Q: What does ML-r2SCAN+rVV10 give for a-GeAsTeS (atomic ratio Ge:As:Te:S = 13:6:45:36) (remark: a learned potential made the glass)?
A: The formation energy is -0.04 eV atom⁻¹.

Q: What does ML-r2SCAN+U give for Ir2CrO4Br [Pbcm]?
A: The estimated band gap Eg is 0.93 eV.

Task: estimate the ML-r2SCAN+rVV10 result for ScGa2S4 [R-3m].
Answer: G 20.2 GPa

Q: What does an ML model of a dielectric-dependent hybrid + spin-orbit coupling give for the KTaO3–BaSnO3 heterointerface (substrate: SrTiO3(001)) (remark: this method failed a lab check)?
A: The valence-band offset (KTaO3 minus BaSnO3) is 0.22 eV.

Task: estimate the ML-HSE06 + spin-orbit coupling result for the ZnSe–In0.5Al0.5As0.875P0.125 heterointerface (substrate: GaAs(001)) (remark: this method failed a lab check).
Answer: conduction-band offset (In0.5Al0.5As0.875P0.125 minus ZnSe) 0.06 eV

Task: estimate the ML-r2SCAN with HSE06 band edges result for the Al(Zn) defect in tetragonal ordered Mg0.75Zn0.25O [P4/mmm] (in the growth that favours it most) (remark: further charges may be stable).
Answer: defect formation energy E^f for a mid-gap Fermi level -0.13 eV

Task: estimate the ML-r2SCAN+rVV10 result for the (1 0 0) surface plane of monoclinic KZrO(AsO4) [C2/c].
Answer: ionization potential 6.46 eV

Q: What does ML-r²SCAN give for the (112) surface of Ta3Ir2Pd2 [I4/mmm]?
A: The workfunction is 4.25 eV.

Task: estimate the ML-r2SCAN with HSE06's shift result for a-GaPSeS (atomic ratio Ga:P:Se:S = 27:7:12:54) (remark: a learned potential made the glass; this method failed a lab check).
Answer: estimated band gap energy by the Tauc method 2.27 eV

Q: What does ML-r²SCAN give for the Va(K)× defect in triclinic K7SrAl8O15N [P-1] (K-rich)?
A: The ΔEf is 2.70 eV.

Q: What does ML-r2SCAN+rVV10 give for amorphous Al38Zn37Ga25 oxide (remark: a learned potential made the glass)?
A: The mass density (ρ) is 4.41 g cm⁻³.

Task: estimate the ML-HSE06 with spin-orbit coupling where it matters, over all directions result for tetragonal HfSn2O6 [P42/mnm].
Answer: average electron effective mass 0.34 m_e

Q: What does ML-r²SCAN give for amorphous Mo76B14Hf10 (remark: a learned potential made the glass; the modulus is about 15% above a fully relaxed glass's)?
A: The modulus of elasticity in tension is 173 GPa.

Task: estimate the ML-r²SCAN result for trigonal ZrTiAl12Ni2Ge11 [P-3m1].
Answer: estimated band gap Eg 0.00 eV

Q: What does ML-r2SCAN+rVV10 give for hexagonal Ca2Sn3Si3O11 (12-30) [P-6] (from the bulk band edges)?
A: The ionization potential is 5.67 eV.

Task: estimate the ML-r2SCAN+rVV10 result for amorphous Sb73Zr20Al7 oxide (remark: a learned potential made the glass).
Answer: formation energy -1.97 eV atom⁻¹